Values estimated by a neural network for materials that may not exist (not simulated directly)

Crystal & Functional & Remark & Ideal work of separation [J/m2] \\
\hline
Fm-3m Rb₂S (111)/P-4m2 AlInP₂ (100) [zincblende (110)] stack & ML-r2SCAN+rVV10 & this method failed a lab check & 0.24 \\
F-43m ZnS (110)/Pm-3m SrTiO₃ (100) stack & ML-r2SCAN+rVV10 & this method failed a lab check & 0.64 \\
F-43m GaP (110)/R-3c Cr₂O₃ (01-12) stack & ML-r2SCAN+rVV10 & this method failed a lab check & 0.85 \\
Fm-3m NaCl (100)/Fm-3m Ag (100) stack & ML-r2SCAN+rVV10 & this method failed a lab check & 0.47 \\
P6₃/mmc NiSb (10-10)/P4₂/mnm SnO₂ (100) stack, lattice match 2 & ML-r2SCAN+rVV10 & this method failed a lab check & 0.62 \\
I4₁/amd MoB (001)/Fd-3m C (111) stack, lattice match 3 & ML-r2SCAN+rVV10 & this method failed a lab check & 5.38 \\
Pmmn Ag₃Sn (001)/Fm-3m YS (100) stack & ML-r2SCAN+rVV10 & this method failed a lab check & 1.31 \\
Fm-3m Rh (110)/P-3m1 CaZn₂As₂ (10-11) stack & ML-r2SCAN+rVV10 & this method failed a lab check & 2.63 \\
Pm-3m Ti3AlC(100) on Fm-3m CdO(100) & ML-r2SCAN+rVV10 & this method failed a lab check & 2.93 \\
P-3m1 Co2AlSi2(11-20) on P21 Te2O5(001) & ML-r2SCAN+rVV10 & this method failed a lab check & 1.67 \\
Fm-3m LiF (100)/P2₁/m V₂O₅ (001) stack & ML-r2SCAN+rVV10 & this method failed a lab check & 0.21 \\
Fm-3m Cu (111)/R-3m PdCoO₂ (01-12) stack & ML-r2SCAN+rVV10 & this method failed a lab check & 2.24 \\